Source of all values: a machine-learned model estimating the named method's output, not calculations or measurements. Some random noise has been added.

The entry for Sb(0001) bonded to fluorite-structured SrF₂(111) with 4.6 P atoms per square nanometre in between (remark: this method failed a lab check: a work of adhesion's change between two substrates) records the ML-predicted r2SCAN+rVV10 film-substrate work of separation (including relaxation, with the impurity remaining on the surface where it is more stable) as about 0.31 J m⁻².
Here the relaxed film-substrate work of separation for the Ca(111)/Ti-ended 211 MAX-structured Ti₂AlC(0001) stack with C at 5.2 atoms per nm² between the layers (remark: this method has passed no lab check, and failed one on pairs that react) is given by ML-predicted r2SCAN+rVV10 as 3.05 J m⁻².
With ML-predicted r2SCAN+rVV10, the relaxed work of separation (impurity left on the energetically preferred surface) for the Pt(111)/pseudobrookite-structured Ta₃N₅(110) interface after the addition of Al at an areal density of 11.6 nm^-2 (remark: this method failed its lab check) is 2.23 J m⁻².
The entry for the Ir(001)/pseudobrookite-structured Ta₃N₅(011) interface after the addition of 6.2e14 atoms/cm² of C (remark: this method failed its lab check) records the ML-predicted r2SCAN+rVV10 relaxed adhesion energy (work per area to split the interface, minimized over which surface keeps the impurity) as 1.7 J m⁻².
Modelling Ag(111) on orthorhombic perovskite-structured LaScO₃(001) with 4.3e14 P atoms per square centimetre between them (remark: this method failed a lab check: a work of adhesion's change between two substrates) with ML-predicted r2SCAN+rVV10, one finds that the relaxed work of separation (cost per unit area of detaching the film, with the impurity on the more favourable face) is 1.1 J m⁻².
The ML-predicted r2SCAN+rVV10 number for the relaxed film-substrate work of separation of an interface holding Si impurities at 1.2e15 cm⁻² between Ni(111) and Ga₂O₃(0001) (corundum type) (remark: this method failed a lab check: a work of adhesion's change between two substrates) is 1.5 J m⁻².
The entry for a film of Al(111) on rhombohedral trifluoride-structured AlF₃(01-12) with an amount of H equivalent to 0.60 ML at the interface (remark: this method failed a lab check: a work of adhesion's change between two substrates) records the ML-predicted r2SCAN+rVV10 work of adhesion (energy per area to part the interface into relaxed surfaces, leaving the impurity where the energy is lower) as 0.58 J m⁻².
Using ML-predicted r²SCAN, we find that the interfacial work of separation for C40-structured TaSi₂(11-21) coated with Pb(001), with 5.2 atoms of F per square nanometre at the boundary (remark: not checked against measurements) is 0.63 J m⁻².
The short answer is that the ML-predicted r²SCAN relaxed film-substrate work of separation for the interface between Pb(111) and berlinite-structured AlPO₄(10-12) containing 7.4 O atoms per square nanometre (remark: not checked against measurements) is 0.6 J m⁻².
The relaxed film-substrate work of separation for an interface holding 1/3 ML of F between Co(0001) and rock salt-structured BaO(001) (remark: this method failed a lab check: a work of adhesion's change between two substrates), according to ML-predicted r2SCAN+rVV10, is 1.4 J m⁻².
The work of separation (relaxed separated slabs minus the joined interface, per unit area, with the impurity on its preferred side) obtained with ML-predicted r²SCAN for the TiN(001)/ilmenite-structured ZnTiO₃(10-14) interface after the addition of 4.4 atoms/nm² of Cr (remark: not checked against measurements) is about 1.3 J m⁻².
As for the Au(001)/rutile-structured IrO₂(101) junction incorporating 1.3e15 Mg atoms per square centimetre (remark: this method has passed no lab check, and failed one on pairs that react), the work of separation (relaxed, with the impurity staying on whichever surface gives the lower energy) with ML-predicted r2SCAN+rVV10 comes out at 3.19 J m⁻².
With exchange and correlation described by ML-predicted r²SCAN, the interfacial work of separation for a layer of RuAl(110) on a substrate of spinel-structured MgAl₂O₄(001) with an amount of N equivalent to 0.90 ML sandwiched between them (remark: not checked against measurements) is about 0.1 J m⁻².
The entry for an overlayer of Ba(110) on N-ended antiperovskite-structured Ti₃AlN(001) with an amount of C equivalent to 1.62 ML at the buried interface (remark: not checked against measurements) records the ML-predicted r²SCAN interfacial work of separation as 1.9 J m⁻².
Result for the Ag(111)-on-Al₂O₃(0001) (corundum type) interface carrying C at 8.0 atoms per nm² (remark: this method failed a lab check: a work of adhesion's change between two substrates), ML-predicted r2SCAN+rVV10 level, relaxed separation work (lower of the values for leaving the impurity on the film or on the substrate): 1.09 J m⁻².
Note on TiN(001) deposited over H at a dose of 4.9e14 cm^-2 on molybdenum disilicide-structured MoSi₂(001) (remark: this method has passed no lab check, and failed one on pairs that react): relaxed work of separation (impurity left on the energetically preferred surface) with ML-predicted r2SCAN+rVV10 is 1.37 J m⁻².
For V-ended 211 MAX-structured V₂AlC(0001) coated with Cu(001), with C at 5.0 atoms per nm² at the boundary (remark: not checked against measurements), the ML-predicted r²SCAN interfacial work of separation is about 3.8 J m⁻².
Applied to Al₃Sc(111) deposited over a sheet density of 3.6e14 N atoms per cm² on B-ended aluminium diboride-structured HfB₂(0001) (remark: not checked against measurements), ML-predicted r²SCAN gives the film-substrate work of separation (including relaxation, with the impurity remaining on the surface where it is more stable) as 2.53 J m⁻².
